Estimated by a model fitted to DFT

Compound, Method, Remark, Work of separation [J/m²]
Pnma TiSi(210) on I41/amd MoB(001), ML-r2SCAN+rVV10, -, 3.67
Cu₂SnTe₃(010) (Imm2)/TiO₂(101) (P4₂/mnm) interface, ML-r2SCAN+rVV10, this method failed a lab check: work of separation, 0.29
Nb₃Si₂(111) (P4/mbm)/Cr₂AlC(0001) (P6₃/mmc) interface, ML-r2SCAN+rVV10, -, 4.73
film of Ir(111) on TaSi₂(112̄1), ML-r2SCAN+rVV10, "this method has passed no lab check, and failed one on pairs that react", 5.03
TaAs(101) (I4₁md)/Cu₁₅Si₄(110) (I4̄3d) interface, ML-r2SCAN+rVV10, -, 2.89
Zr(101̄0) (P6₃/mmc)/AlGaN₂(100) (Pmc2₁) [wurtzite (11-20)] interface, ML-r2SCAN+rVV10, this method failed a lab check: work of separation, 3.1
RuO₂(101) (P4₂/mnm)/BaAgP(0001) (P6₃/mmc) interface, ML-r2SCAN+rVV10, this method failed a lab check: work of separation, 1.06
MoP(101̄0) (P6̄m2)/NbTe₄(100) (P4/mcc) interface, ML-r2SCAN+rVV10, -, 0.62